# ML estimates

- amorphous aluminum-gallium-sulfur (10 at.% Al, 9 at.% Ga and 81 at.% S): an ML model of a learned potential density 2.24 g/cm³
- a-Si-Sc-La-Al-O (cation ratio Si:Sc:La:Al = 61:21:13:5): an ML model of a learned potential density 3.12 g/cm³
- amorphous rhodium-germanium-antimony (49 at.% Rh, 47 at.% Ge and 4 at.% Sb): an ML model of a learned potential density 4.82 g/cm³
- amorphous bismuth-arsenic-tellurium-sulfur (8 at.% Bi, 6 at.% As, 72 at.% Te and 14 at.% S): an ML model of a learned potential density 5.46 g/cm³